Formula  Space group  Functional  Energy offset between the first and second valence bands [eV]
MgBi2Se4  Pnma  ML-r²SCAN+rVV10  0.012
FrSrSb  P4/nmm  ML-DFT (r2SCAN)  0.002
KCs2YCl6  P63  ML-r²SCAN+rVV10  0.000
Bi7Ta3O18  C2/m  ML-DFT (r2SCAN)  0.040
Ba8CrP3Br4  R-3m  ML-r²SCAN+rVV10  0.022
Sr4SnBrCl3  P21  ML-r²SCAN+rVV10  0.507
SmIn(AsO4)2  I-4m2  ML-DFT (r2SCAN)  0.019
Lu2CI2  P-3m1  ML-r²SCAN+rVV10  0.000